Machine-learning estimates, not calculations

orthorhombic perovskite BaTiO3(100)/cubic CsPbBr3(100) was studied in ML-predicted r2SCAN+rVV10, where its interfacial work of separation equals 1.06 J/m^2.
Within ML-predicted r2SCAN+rVV10, orthorhombic RuB2(110)/orthorhombic Sr2Ta2O7(010) (remark: this method failed a lab check: work of separation) is found to have an interfacial work of separation of 1.19 J/m^2.
F-43m SiGe(110) on F-43m AlAs(100) was studied in ML-predicted r2SCAN+rVV10, where its interfacial work of separation equals 2.1 J/m^2.
rhombohedral HgIn(11-20)/rhombohedral Cs2O(0001) was studied in ML-predicted r2SCAN+rVV10 (remark: this method failed a lab check: work of separation), where its interfacial work of separation equals 0.46 J/m^2.
rhombohedral CuInO2(01-12)/spinel ZnRh2O4(110) was studied in ML-predicted r2SCAN+rVV10, where its interfacial work of separation equals 1.67 J/m^2.
Co(0001)/Ca-terminated CaSnO3(010) was studied in ML-predicted r2SCAN+rVV10 (remark: this method failed a lab check: a work of adhesion's change between two substrates), where its interfacial work of separation equals 1.18 J/m^2.
P-3m1 Ni2In3(0001) on Pm-3m NdHg(110) was studied in ML-predicted r2SCAN+rVV10, where its interfacial work of separation equals 1.95 J/m^2.
Pm-3m MgAg(100) on Fm-3m Co2MnSi(111) was studied in ML-predicted r2SCAN+rVV10, where its interfacial work of separation equals 2.96 J/m^2.
Within ML-predicted r2SCAN+rVV10, NaCl-type LiI(100)/cubic ZnFe2O4(100) is found to have an interfacial work of separation of 1.14 J/m^2.
Within ML-predicted r2SCAN+rVV10, I4/m Nb5Se4(100) on Fd-3m LaMg2(110) is found to have an interfacial work of separation of 1.12 J/m^2.
hexagonal YCu5(10-10)/hexagonal AlB2(0001) was studied in ML-predicted r2SCAN+rVV10, where its interfacial work of separation equals 3.5 J/m^2.
Cr(110)/BeAl2O4(100) was studied in ML-predicted r2SCAN+rVV10 (remark: this method failed a lab check: a work of adhesion's change between two substrates), where its interfacial work of separation equals 1.78 J/m^2.
Within ML-predicted r2SCAN+rVV10, hexagonal TaB2(10-11)/cubic YPd3(100) is found to have an interfacial work of separation of 3.4 J/m^2.
Within ML-predicted r2SCAN+rVV10, trigonal MgO2H2(0001)/rhombohedral AgScO2(0001) is found to have an interfacial work of separation of 0.76 J/m^2.
Within ML-predicted r2SCAN+rVV10, M-GdNbO4(010)/trigonal MgO2H2(0001) is found to have an interfacial work of separation of 0.39 J/m^2.
Within ML-predicted r2SCAN+rVV10, hexagonal MoP(0001)/rhombohedral Ga2O3(01-12) (remark: this method failed a lab check: work of separation) is found to have an interfacial work of separation of 2.93 J/m^2.
Within ML-predicted r2SCAN+rVV10, I41/amd Mo2N(101) on Fddd BaAu2P4(001) (remark: this method failed a lab check: work of separation) is found to have an interfacial work of separation of 3.69 J/m^2.
monoclinic Ga2O3(100)/rhombohedral CuAlO2(01-12) was studied in ML-predicted r2SCAN+rVV10, where its interfacial work of separation equals 1.44 J/m^2.
cubic TbHg(110)/cubic Si(100) was studied in ML-predicted r2SCAN+rVV10 (remark: this method failed a lab check: work of separation), where its interfacial work of separation equals 2.25 J/m^2.
Within ML-predicted r2SCAN+rVV10, trigonal ZrTe2(0001)/cubic ZnSe(111)B (remark: this method failed a lab check: work of separation) is found to have an interfacial work of separation of 0.41 J/m^2.
Cmcm YGe(001) on R-3m B6As(01-12) was studied in ML-predicted r2SCAN+rVV10 (remark: this method failed a lab check: work of separation), where its interfacial work of separation equals 2.32 J/m^2.
Within ML-predicted r2SCAN+rVV10, Ibam Ba2ZnAs2(010) on P-3m1 MgBr2(0001) is found to have an interfacial work of separation of 0.34 J/m^2.
Within ML-predicted r2SCAN+rVV10, Pm-3m Cu3Au(100) on P63/mmc Ti2InN(0001) is found to have an interfacial work of separation of 4.55 J/m^2.
P213 RhSi(100) on Fm-3m TbTe(100) was studied in ML-predicted r2SCAN+rVV10, where its interfacial work of separation equals 1.61 J/m^2.